Formula; Space group; System; Functional; Remark; Result
amorphous P58Ca28Ge14 oxide; -; -; ML-r2SCAN+rVV10; a learned potential made the glass; energy of formation from the elements -2.60 eV per atom
Ag2ZnSnS4; P-1; Ag and Zn on each other's sites, charge: 0; ML-r2SCAN; -; swap energy ΔE_swap for two nearby atoms 0.33 eV
Mn2FeSi3 (010); Pnma; -; ML-r2SCAN; -; vacuum work function 4.47 eV
HfSrAs2 (0001); R-3m; -; ML-r2SCAN+rVV10; -; vacuum work function 1.84 eV
amorphous silicon tantalum magnesium oxynitride (Si0.49Ta0.42Mg0.09O1.29N0.553); -; -; ML-r2SCAN; a learned potential made the glass; form. energy -2.28 eV per atom
Cr(110) on CeO2(110) (fluorite structure); -; -; ML-r2SCAN+rVV10 with HSE06 band edges; -; electron Schottky barrier 0.51 eV
Zr2HfCaO7; C2; -; ML-r2SCAN; -; static dielectric constant ε0 20.2
Sn4Rh2La3; Fm-3m; -; ML-r2SCAN; -; ωp 2.22 eV